Machine-learning estimates for real and hypothetical materials (not calculations):

Calculations on the (100) surface plane of Nb3O7F [P-1, No. 2] (from the bulk band edges) with ML-HSE06 yield a valence band maximum below the vacuum level of 8.92 eV.
Calculations on the (001) surface plane of ScPd2Hf2Sb [I-42d, No. 122] (from the bulk band edges) with ML-r2SCAN yield a valence band maximum below the vacuum level of 3.98 eV.
Calculations on Cu3MoO6 [C2/c] with ML-HSE06 yield a predicted electronic band gap of 3.01 eV.
With ML-r²SCAN+rVV10, we obtain for a bilayer of SbAsO4 (remark: this method failed a lab check) an interlayer separation energy of 0.436 J m⁻².